Machine-learning estimates, not calculations

At the surrogate HSE06 level, a pair made of a Be atom occupying a Hf lattice site and the Hf vacancy (Be_Hf–V_Hf) in monoclinic hafnium oxide shows a binding energy (positive if they attract) (Be_Hf(-2) + v_Hf(-2) → Be_Hf–v_Hf(-4)) of 0.6 eV.
According to surrogate HSE06, a pair made of a B atom occupying a C lattice site and a Mg atom occupying a Si lattice site (B_C–Mg_Si) in 4H-silicon carbide (P6₃mc) has a binding energy (positive if they attract) (B_C(-1) + Mg_Si(-1) → B_C–Mg_Si(-2)) of 0.07 eV.